Machine-learning estimates, not calculations

Task: estimate the ML-r2SCAN result for mobile interstitial Mg with charge +2 in ZnTe (zinc-blende).
Answer: diffusion barrier 0.78 eV

Task: estimate the ML-estimated r2SCAN result for interstitial Se in charge state +6 in ZrO2 in P21/c (monoclinic).
Answer: rate-limiting migration barrier 2.66 eV

Task: estimate the estimated HSE06 result for B on interstitial sites carrying total charge +1 in bixbyite Sc2O3.
Answer: activation energy for migration 1.7 eV

Q: What does ML-predicted r2SCAN give for Ta migration by the interstitial mechanism in SiGe in F-43m (ordered zinc-blende, charge +2)?
A: The migration energy is 2.13 eV.

Q: What does ML-predicted HSE06 give for the +3 state of mobile interstitial P in TiO2 (rutile)?
A: The kinetic barrier to long-range diffusion is 1.28 eV.

Task: estimate the ML-predicted HSE06 result for Cr interstitial, q = +3 in C in Fd-3m (diamond-cubic).
Answer: kinetic barrier to long-range diffusion 2.27 eV

Task: estimate the surrogate r2SCAN result for diffusing F interstitials in the -1 charge state in SrTiO3 (tetragonal).
Answer: migration barrier 0.97 eV

Q: What does ML-predicted r2SCAN give for diffusing W interstitials [0] in zinc-blende GaSb?
A: The rate-limiting migration barrier is 0.93 eV.

Q: What does ML-r2SCAN give for I hopping via vacancies in MgO in Fm-3m (rock-salt, on O's site, paired with a vacancy of O, charge -1)?
A: The energy barrier for diffusion (excluding formation) is 5.09 eV.

Q: What does surrogate r2SCAN give for diffusing W interstitials carrying total charge +4 in β-Ga2O3?
A: The migration barrier is 1.37 eV.

Q: What does estimated r2SCAN give for Mn migration by the interstitial mechanism in GeO2 in P3121 (α-quartz, charge 0)?
A: The activation energy for migration is 0.38 eV.

Q: What does ML-r2SCAN give for interstitial Re atoms carrying total charge +2 in zinc-blende CdTe?
A: The energy barrier for diffusion (excluding formation) is 0.97 eV.

Q: What does ML-predicted HSE06 give for W_Zn + V_Zn complex [0] in zinc-blende ZnSe?
A: The migration barrier is 1.97 eV.

Task: estimate the estimated r2SCAN result for Ru(i) in the +1 charge state in BeO in P63mc (wurtzite).
Answer: migration barrier 1.46 eV

Q: What does ML-estimated HSE06 give for La_Ga–V_Ga pair with charge -3 in GaP in F-43m (zinc-blende)?
A: The diffusion barrier is 2.51 eV.

Task: estimate the ML-estimated r2SCAN result for Sb migration by the interstitial mechanism in Ge in Fd-3m (diamond-cubic, charge 0).
Answer: migration barrier 0.74 eV

Task: estimate the estimated HSE06 result for Zr(i) in the +4 charge state in Si in Fd-3m (diamond-cubic).
Answer: kinetic barrier to long-range diffusion 1.99 eV

Q: What does estimated HSE06 give for the +3 state of In_i in Cu2O (cuprite)?
A: The migration energy is 0.58 eV.

Task: estimate the surrogate r2SCAN result for In migration by the vacancy mechanism in CoSi2 in Fm-3m (fluorite-type, on Si's site, paired with a vacancy of Si).
Answer: migration barrier 2.22 eV